These calculated values have been blurred a little, so none is exact

Crystal  Case  Functional  Remark  Result
α-quartz SiO2  F_i interstitial  approximate HSE06  F_i can rearrange into a lower defect  transition level above valence band (0/-1) 2.05 eV
wurtzite GaN  B_Ga-Mn_Ga pair  approximate HSE06  -  charge transition level (+1/0) below the conduction band minimum 2.32 eV
α-Al2O3  F_O-La_Al pair  approximate HSE06  -  binding energy for F_O(+1) + La_Al(+1) → F_O–La_Al(+2) 0.11 eV